We used a machine-learned model to estimate what the named method would give for every value below; these are not calculations or measurements. Some random noise has been added.

At the estimated r2SCAN level, the relaxed work of adhesion for the Al(111)/rhombohedral trifluoride-type AlF₃(011̄2) boundary decorated with S at an areal density of 9.0 nm^-2 (remark: not checked against measurements) is about 0.55 J m⁻².
Estimated segregation energy (energy change on moving the dopant from inside the semiconductor to its most stable interface site) for a single B interstitial placed at the Pd₅In₃ (relaxed from COD 1539292)-on-Ge(001) interface (remark: an idealized interface) (estimated r2SCAN): -2.8 eV.
The estimated HSE06 data give the pair binding energy for neutral defects (isolated defects minus complex) for interstitial Cl next to interstitial Ti in zinc-blende GaP (F-43m) as 1.6 eV.
With estimated r2SCAN, the interface segregation energy for an interstitial Zn atom at an interface site in the Zr₂Cu/Si(001) stack (remark: an idealized interface) is -3.0 eV.
With exchange and correlation described by estimated HSE06, the binding energy E_b (neutral defects, isolated defects minus complex) for the F_{Sb}–Mo_{Ga} center in zinc-blende GaSb (F-43m, No. 216) is 0.73 eV.
Estimated HSE06 predicts the full dissociation energy (cost of separating the cluster into a vacancy and individual dopants, all neutral) for a dopant-vacancy complex of composition BGa3V in germanium (Ge) to be about 1.7 eV.
According to estimated r2SCAN, the dopant segregation energy (best interface site relative to the semiconductor interior, negative if the interface is preferred) for interstitial Mn at the boundary between Si(110) and a film of VGe₂ (CrSi2 type) (remark: an idealized interface) equals -1.96 eV.
This section concerns the hafnium-bismuth pair (Hf_Si–Bi_Ge) in zinc-blende SiGe (F4̄3m, an ordered alloy), whose Eb (neutral pair from neutral constituents, energy released on pairing) in estimated HSE06 is 1.6 eV.
The entry for Bi substituting for Si sitting between the Os (hcp) film and the Si(111) surface (remark: an idealized interface) records the estimated r2SCAN segregation energy (energy change on moving the dopant from inside the semiconductor to its most stable interface site) as -0.5 eV.
